ML estimates (not first-principles results)

Formula & Space group & Case & Functional & Remark & Result \\
\hline
Ca$_{3}$Al$_{2}$Ge$_{2}$ (calcium aluminum germanide) & Immm, No. 71 & neutral calcium monovacancy, Ca-rich & ML-r2SCAN & - & energy of formation 2.21 eV \\
Pnma ThS2(001) on R-3 CrGeTe3(0001) & - & - & ML-r²SCAN+rVV10 with HSE06 band edges & - & band offset VBM(ThS$_{2}$) − VBM(CrGeTe$_{3}$) 0.02 eV \\
TiN(001) coating on YF$_{3}$(010) & - & - & ML-r²SCAN+rVV10 with HSE06 band edges & - & Schottky barrier Φ$_{n}$ 2.26 eV \\
K(110) coating on Pd$_{2}$Si(11−21) & - & - & ML-r²SCAN+rVV10 & this method failed a lab check & separation work 1.28 J/m^2 \\
trigonal HfS$_{2}$(0001)/half-Heusler HoNiSb(100) stack & - & - & ML-r²SCAN+rVV10 with HSE06 band edges & 4f levels left out & band offset VBM(HfS$_{2}$) − VBM(HoNiSb) -1.42 eV \\
SnCa$_{4}$Se$_{4}$S & C2/m, No. 12 & - & ML-r2SCAN & - & optical dielectric constant calculated with r2SCAN 6.37 \\
Cu$_{4}$Fe$_{2}$Mg$_{2}$BaO$_{12}$ (100) surface & P-1, No. 2 & from the bulk band edges & ML-HSE06 & - & valence band maximum below the vacuum level 6.58 eV \\
PtCu$_{2}$La$_{2}$Mg$_{3}$O$_{10}$ & C2/m, No. 12 & - & ML-r²SCAN and HSE06 & - & static ε$_{r}$ 16.8 \\
SrPt$_{2}$Si$_{3}$ (strontium platinum silicide) & P6/mmm, No. 191 & - & ML-r2SCAN & - & intrinsic resistivity at 300 K 26.3 μΩ cm \\
TcPbO$_{4}$Cl & Pmn2$_{1}$, No. 31 & - & ML-r2SCAN & - & bulk modulus B$_{0}$ 29.2 GPa \\
RhPt$_{2}$Au$_{2}$ intermetallic & I4/mmm, No. 139 & - & ML-r2SCAN & - & shear modulus G 48.8 GPa \\
amorphous Y$_{0.61}$Si$_{0.39}$O$_{x}$N$_{y}$ (N/(N+O) = 0.36) & - & - & ML-HSE06 & a learned potential made the glass & estimated electronic gap counting tail states 4.05 eV \\